crystal; space group; method; remark; result
gallium-silicon-selenium-sulfur glass (25 at.% Ga, 24 at.% Si, 36 at.% Se and 15 at.% S); -; ML-r2SCAN+D3; a learned potential made the glass; ΔEf -0.40 eV atom⁻¹
BaYP (001) surface; #129; ML-DFT-r2SCAN; -; E_ads of H₂O (r2SCAN) -0.87 eV